These calculated values have been blurred a little, so none is exact

{"formula": "4H-SiC", "case": "O–Cl complex (O_i–Cl_C)", "xc": "approximate DFT-HSE06", "(1-/0) charge transition level above the VBM [eV]": 3.21}
{"formula": "AlN", "case": "Li–Li complex (Li_Al–Li_Al)", "xc": "approximate DFT-HSE06", "remark": "Li_Al–Li_Al(-4) may not be converged; Li_Al–Li_Al can rearrange into a lower defect", "(4-/3-) charge transition level above the VBM [eV]": 3.41}
{"formula": "ordered Hf0.5Zr0.5O2", "sg": "Pc", "case": "vacancy–W complex (Va_Hf–W_Hf), ordered alloy", "xc": "approximate DFT-HSE06", "remark": "the host may rearrange around W_Hf–v_Hf(+1); W_Hf–v_Hf can rearrange into a lower defect; a level of W_Hf–v_Hf may be missing", "(2-/1+) charge transition level above the VBM [eV]": 1.47}
{"formula": "Ge", "case": "H–C complex (H_i–C_Ge)", "xc": "approximate DFT-HSE06", "(1-/0) charge transition level above the VBM [eV]": 0.21}
{"formula": "C-type Y2O3", "case": "Ge–Ca complex (Ge_Y–Ca_Y)", "xc": "approximate DFT-HSE06", "remark": "some electrons of Ca_Y–Ge_Y(-3) may be the host's own; some electrons of Ca_Y–Ge_Y(-4) may be the host's own", "(4-/3-) charge transition level above the VBM [eV]": 5.17}
{"formula": "bixbyite In2O3", "sg": "Ia-3", "case": "vacancy–Si complex (Va_In–Si_In)", "xc": "approximate DFT-HSE06", "remark": "the host may rearrange around Si_In–v_In(+3); the host may rearrange around Si_In–v_In(+2)", "(2+/3+) charge transition level above the VBM [eV]": 0.43}
{"formula": "InGaZnO4", "sg": "P2/m", "case": "Al on Ga's site next to Zn on Ga's site, an ordered alloy", "xc": "approximate DFT-HSE06", "(1-/0) charge transition level above the VBM [eV]": 0.28}
{"formula": "beta-Ga2O3", "case": "Li–Zn complex (Li_i–Zn_Ga)", "xc": "approximate DFT-HSE06", "(0/1+) charge transition level above the VBM [eV]": 0.33}